tetragonal Al5V2 (P4/mbm, No. 127) was studied in ML-r²SCAN, where its average interband ε₂ between 800 and 2500 nm equals 34. monoclinic NiCa2F8 (C2/m, No. 12) was studied in ML-r²SCAN, where its E_g (r2SCAN, no SOC) equals 1.7 eV. tetragonal AlZn2Zr2Sb (I-42d, No. 122) was studied in ML-r²SCAN, where its elastic stiffness constant C13 equals 64 GPa. Within ML-r²SCAN+SOC, C20H24N2O14Rb2 (P-1) is found to have a conduction-band spin splitting Δ_c of 0 meV. triclinic GaCo4BaO7 (P1, No. 1) was studied in ML-r²SCAN+U, where its constant-volume specific heat capacity at 298 K equals 0.47 J g⁻¹ K⁻¹. The (211) surface of Si3N4 (Fd-3m) (from the bulk band edges) was studied in ML-r²SCAN, where its EA equals 2.7 eV. Within ML-r²SCAN shifted to the HSE06 gap, triclinic BiLi3O3 (P-1, No. 2) is found to have an estimated offset of the absorption onset above the band gap of 0.17 eV. monoclinic Ga2Au2Mg2Sr (C2/m, No. 12) was studied in ML-r²SCAN, where its negative ratio of transverse to axial strain equals 0.29. Within ML-r²SCAN with HSE06's shift, amorphous Te58Zn31W11 oxide (remark: a learned potential made the glass; this method failed a lab check) is found to have a n at 633 nm of 2.09. rhombohedral BeBa2C6O6N6 (R-3, No. 148) was studied in ML-r²SCAN, where its Fröhlich polaron coupling constant for holes equals 10. Within ML-r²SCAN, hexagonal Sn2Ni2MgCa (P-6, No. 174) is found to have a max. atomic-sphere spin moment m_s of 0.4 Bohr magnetons. tetragonal Ru6Au5Ta (P42/mnm, No. 136) was studied in ML-r²SCAN, where its elastic stiffness constant C66 equals 77 GPa. monoclinic Al9Mn2 (C2/m, No. 12) was studied in ML-r²SCAN, where its ρλ equals 28 ×10⁻¹⁶ Ω m². Within ML-r²SCAN shifted to the HSE06 gap, orthorhombic GaNaSi2O6 (Pbcn, No. 60) is found to have a lowest photon energy with direct absorption coefficient α_dir ≥ 10 μm⁻¹ of 7.7 eV. orthorhombic Mg3Sc (Pmmn, No. 59) was studied in ML-r²SCAN, where its Pugh's ductility index (B/G) equals 1.9. Within ML-r²SCAN+SOC, monoclinic B7H6O3S (P21/c, No. 14) is found to have a conduction-band spin splitting Δ_c of 0 meV. Within ML-r²SCAN, trigonal FeGaZnO4 (P3m1, No. 156) is found to have an estimated E_g^dir of 1.3 eV. tetragonal Au6Hg8Cu6Ti3 (I4/mmm, No. 139) was studied in ML-r²SCAN, where its elastic stiffness constant C33 equals 126 GPa. Within ML-r²SCAN+U, orthorhombic Hf5Ba6O16 (Cmce, No. 64) is found to have a Debye temperature of 376 K. GaSbO4 (I41md) was studied in ML-r²SCAN, where its electron-polaron binding energy E_b equals 81 meV. Si0.09375Ge0.90625/Hg0.125Zn0.875S on In0.25Al0.75As(001) was studied in ML-HSE06+SOC, where its estimated band gap E_g of Hg0.125Zn0.875S equals 2.0 eV. Within ML-r²SCAN+rVV10 shifted to the HSE06 gap, orthorhombic LaSeBr (Amm2, No. 38) is found to have an ideal solar cell efficiency η (thickness L = 0.5 μm, direct absorption) of 2 %. Within ML-r²SCAN+U, tetragonal Mn3LaRb4O12 (P42/mcm, No. 132) is found to have a phonon free energy F_ph(200 K) of 37 meV atom⁻¹. Within ML-r²SCAN, Ni3S4 (Fd-3m) is found to have a daylight transmission at 10 nm thickness of 29 %.